Neural-network predictions for possibly hypothetical materials (not first-principles results):

Task: estimate the ML-r²SCAN result for a film of Y$_3$Au on a-Al$_2$O$_3$, interfacial oxygen 2 nm⁻² (remark: a learned potential made the glass; this method failed a lab check).
Answer: effective work function of the metal on the dielectric 3.3 eV

Task: estimate the ML-r²SCAN result for a film of Tc$_3$Ir on a-HfO$_2$, interfacial oxygen 2 nm⁻² (remark: a learned potential made the glass; this method failed a lab check).
Answer: effective work function of the metal on the dielectric 4.4 eV

Q: What does ML-r²SCAN give for a film of Re on a-HfO$_2$ (remark: a learned potential made the glass; this method failed a lab check)?
A: The effective work function of the metal on the dielectric is 4.1 eV.

Task: estimate the ML-r²SCAN result for HfMo on amorphous SiO2 (remark: a learned potential made the glass; this method failed a lab check).
Answer: effective work function of the metal on the dielectric 3.8 eV

Q: What does ML-r²SCAN give for a film of crystalline Os$_3$TiN$_4$ on a-ZrO$_2$ (remark: a learned potential made the glass; this method failed a lab check)?
A: The effective work function of the metal on the dielectric is 4.2 eV.

Q: What does ML-r²SCAN give for WRu on amorphous ZrO2 (remark: a learned potential made the glass; this method failed a lab check)?
A: The effective work function of the metal on the dielectric is 4.2 eV.

Task: estimate the ML-r²SCAN result for largely disordered Mg on amorphous Al2O3 (remark: a learned potential made the glass; this method failed a lab check).
Answer: effective work function of the metal on the dielectric 3.3 eV

Task: estimate the ML-r²SCAN result for a film of Pd$_3$Sr on a-Al$_2$O$_3$ (remark: a learned potential made the glass; this method failed a lab check).
Answer: effective work function of the metal on the dielectric 3.9 eV

Q: What does ML-r²SCAN give for a film of Hf$_3$Be on a-HfO$_2$ (remark: a learned potential made the glass; this method failed a lab check)?
A: The effective work function of the metal on the dielectric is 3.5 eV.

Task: estimate the ML-r²SCAN result for a film of Mg$_3$Tc on a-Al$_2$O$_3$ (remark: a learned potential made the glass; this method failed a lab check).
Answer: effective work function of the metal on the dielectric 3.4 eV

Q: What does ML-r²SCAN give for a film of IrW on a-Al$_2$O$_3$ (remark: a learned potential made the glass; this method failed a lab check)?
A: The effective work function of the metal on the dielectric is 4.5 eV.

Task: estimate the ML-r²SCAN result for a film of Cd$_3$Be on a-HfO$_2$ (remark: a learned potential made the glass; this method failed a lab check).
Answer: effective work function of the metal on the dielectric 3.6 eV

Q: What does ML-r²SCAN give for a film of Tl$_3$Pt on a-HfSiO$_4$ (remark: a learned potential made the glass; this method failed a lab check)?
A: The effective work function of the metal on the dielectric is 4.1 eV.

Task: estimate the ML-r²SCAN result for a film of ZrMo on a-ZrO$_2$ (remark: a learned potential made the glass; this method failed a lab check).
Answer: effective work function of the metal on the dielectric 3.7 eV

Q: What does ML-r²SCAN give for a film of ZrSr on a-HfO$_2$ (remark: a learned potential made the glass; this method failed a lab check)?
A: The effective work function of the metal on the dielectric is 3.2 eV.

Q: What does ML-r²SCAN give for a film of crystalline Zr$_3$Hf on a-ZrO$_2$ (remark: a learned potential made the glass; this method failed a lab check)?
A: The effective work function of the metal on the dielectric is 3.6 eV.

Q: What does ML-r²SCAN give for a film of crystalline Ru$_3$Al on a-ZrO$_2$ (remark: a learned potential made the glass; this method failed a lab check)?
A: The effective work function of the metal on the dielectric is 4.3 eV.

Q: What does ML-r²SCAN give for a film of Ni$_3$Ca on a-HfO$_2$ (remark: a learned potential made the glass; this method failed a lab check)?
A: The effective work function of the metal on the dielectric is 3.5 eV.

Task: estimate the ML-r²SCAN result for a film of Ag$_3$Mg on a-HfO$_2$ (remark: a learned potential made the glass; this method failed a lab check).
Answer: effective work function of the metal on the dielectric 3.6 eV

Task: estimate the ML-r²SCAN result for a film of Ta$_3$Sb on a-Al$_2$O$_3$ (remark: a learned potential made the glass; this method failed a lab check).
Answer: effective work function of the metal on the dielectric 4.3 eV

Task: estimate the ML-r²SCAN result for a film of WIr on a-SiO$_2$ (remark: a learned potential made the glass; this method failed a lab check).
Answer: effective work function of the metal on the dielectric 4.5 eV

Q: What does ML-r²SCAN give for a film of AlY on a-HfO$_2$ (remark: a learned potential made the glass; this method failed a lab check)?
A: The effective work function of the metal on the dielectric is 3.3 eV.

Task: estimate the ML-r²SCAN result for a film of crystalline Pt$_3$W on a-HfO$_2$, interfacial oxygen 7 nm⁻² (remark: a learned potential made the glass; this method failed a lab check).
Answer: effective work function of the metal on the dielectric 5.9 eV

Task: estimate the ML-r²SCAN result for a film of crystalline HfNbN$_2$ on a-HfO$_2$, interfacial oxygen 4.5 nm⁻² (remark: a learned potential made the glass; this method failed a lab check).
Answer: effective work function of the metal on the dielectric 4.4 eV

Q: What does ML-r²SCAN give for a film of crystalline AlW on a-ZrO$_2$, interfacial oxygen 4.5 nm⁻² (remark: a learned potential made the glass; this method failed a lab check)?
A: The effective work function of the metal on the dielectric is 3.8 eV.

Task: estimate the ML-r²SCAN result for a film of SnV on a-ZrO$_2$ (remark: a learned potential made the glass; this method failed a lab check).
Answer: effective work function of the metal on the dielectric 4.2 eV

Task: estimate the ML-r²SCAN result for a film of largely disordered LuTi on a-ZrO$_2$, interfacial oxygen 2 nm⁻² (remark: a learned potential made the glass; this method failed a lab check).
Answer: effective work function of the metal on the dielectric 3.4 eV

Q: What does ML-r²SCAN give for Ru3Zr on amorphous SiO2 (remark: a learned potential made the glass; this method failed a lab check)?
A: The effective work function of the metal on the dielectric is 4.1 eV.

Task: estimate the ML-r²SCAN result for a film of crystalline WAuC$_2$ on a-ZrO$_2$, interfacial oxygen 4.5 nm⁻² (remark: a learned potential made the glass; this method failed a lab check).
Answer: effective work function of the metal on the dielectric 4.4 eV

Q: What does ML-r²SCAN give for CoTc on amorphous Al2O3 (remark: a learned potential made the glass; this method failed a lab check)?
A: The effective work function of the metal on the dielectric is 4.3 eV.

Task: estimate the ML-r²SCAN result for a film of crystalline Ir$_3$Tc on a-ZrO$_2$, interfacial oxygen 2 nm⁻² (remark: a learned potential made the glass; this method failed a lab check).
Answer: effective work function of the metal on the dielectric 5.0 eV

Task: estimate the ML-r²SCAN result for OsZr on amorphous HfO2 with 7 O/nm² between them (remark: a learned potential made the glass; this method failed a lab check).
Answer: effective work function of the metal on the dielectric 3.8 eV